| crystal | symmetry | system | method | remark | result |
|---|---|---|---|---|---|
| amorphous Ta52Al19Si17Lu12 oxide | - | - | ML-r²SCAN+rVV10 | a learned potential made the glass | formation energy -3.12 eV/atom |
| Nb6Ni16Si7 | Fm-3m | - | ML-r2SCAN | - | plasma frequency 1.86 eV |
| RbYCuCl5 | C2/c | - | ML-HSE06 | - | predicted band gap 3.96 eV |
| InN | P4/nmm | In vacancy hopping, path: the easiest | ML-r²SCAN+rVV10 on a learned potential's paths | - | migration barrier 1.22 eV |
| Tm2ScSi6Al9 | P6/mmm | - | ML-r2SCAN | - | resistivity at 300 K 17.2 μΩ cm |
| BaCuScTe2Se | Cmcm | Sm_Ba center | ML-HSE06 | further charges may be stable; 4f levels left out | transition level above valence band (+1/0) 1.02 eV |
| Ga3Au6Cd (111) surface | Pmma | - | ML-r2SCAN | - | surface energy 0.70 J/m2 |
| RbH2PO3 | P21/c | v_Rb center | ML-r²SCAN with HSE06 band edges | further charges may be stable | transition level above valence band (0/-1) 2.21 eV |